Predictions of a model fitted to DFT for real and hypothetical materials

[ML-r²SCAN with HSE06 band edges] MgSiAs₂ (space group I4̄2d, No. 122), Al at the Mg position, at the chemical potential limit most favorable to the defect (remark: further charges may be stable): formation energy with Fermi level in mid gap = 0.44 eV